Neither calculated nor measured, every value below is a machine-learned model's estimate of what the named method would find. Some random noise has been added.

The surrogate r2SCAN number for the relaxed film-substrate work of separation of the Cd(0001)-on-baddeleyite-type ZrO2(111) interface carrying 8.8 Ti atoms per square nanometre (remark: not checked against measurements) is 2.20 J/m2.
For the Tl(0001)/rutile-type MgF2(101) stack with Cl impurities at 1.4e15 cm⁻² between the layers (remark: not checked against measurements), surrogate r2SCAN gives the work of separation (relaxed separated slabs minus the joined interface, per unit area, with the impurity on its preferred side) as about 0.1 J/m2.
If you need the relaxed film-substrate work of separation for CuPd(110) on IrO2(100) (rutile structure) with O at 5.9 atoms per nm² between them (remark: this method has passed no lab check, and failed one on pairs that react), surrogate r2SCAN+rVV10 gives 1.99 J/m².
Property: work of separation (relaxed separated slabs minus the joined interface, per unit area, with the impurity on its preferred side); system: rhombohedral perovskite-type LaAlO3(10-14) covered first with Al impurities at 6.6e14 cm⁻² and then with Ru(0001) (remark: this method failed a lab check: a work of adhesion's change between two substrates); surrogate r2SCAN+rVV10 value: about 1.84 J/m2.
For Cu(111) on rock salt-type TiN(110) with 11.1 atoms of C per square nanometre between them (remark: not checked against measurements), the relaxed separation energy per unit area expected from surrogate r2SCAN is 1.9 J/m².
If you need the relaxed separation energy per unit area for TaSi2(11-21) (C40 structure) covered first with Cr impurities at 1.1e15 cm⁻² and then with CuZn(110) (remark: not checked against measurements), surrogate r2SCAN gives 3.2 J/m2.
For substitutional Bi on the Si site at an interface site in the ZrGe2/SiGe(110) stack (remark: an idealized interface), the segregation energy (final minus initial energy as the dopant leaves the semiconductor interior for the best interface site) at the surrogate r2SCAN level of theory is about -1.6 eV.
At the surrogate r2SCAN level, the interfacial dopant segregation energy for interstitial Ti sitting between the Au film and the SiGe(001) surface (remark: an idealized interface) is -1.77 eV.
The surrogate HSE06 result for the association energy (energy released on pairing, with all species neutral) of the defect formed when a vacant Mo site captures the Cl_i defect in bulk 2H-MoS2 is 1.51 eV.
This section concerns the nearest-neighbour pair of an extra Ni atom between lattice sites and the F_i defect in HfO2 (P21/c) (remark: all defects neutral), whose defect-pair binding energy in surrogate HSE06 is about 4.5 eV.
At the surrogate HSE06 level, the binding energy (neutral pair relative to its separate neutral parts, positive if bound) for a single Cu interstitial directly beside Ba on the Si sublattice in Si is 2.20 eV.
Surrogate r2SCAN dopant segregation energy (best interface site relative to the semiconductor interior, negative if the interface is preferred) for the W_i defect at the Sr5Ge3/SiGe(001) interface (remark: an idealized interface): -1.3 eV.
The value we adopt for the surrogate HSE06 binding energy (drop in energy from two distant neutral defects to one neutral pair) of an extra vanadium atom between lattice sites and Se occupying one N site side by side in Si3N4 (P63/m) is about 0.2 eV.
We consider W(110) on Ta-ended tungsten carbide-type TaN(0001) with 13.5 F atoms per square nanometre trapped beneath the film (remark: not checked against measurements), for which the surrogate r2SCAN relaxed work of separation (impurity left on the energetically preferred surface) is 0.2 J/m².
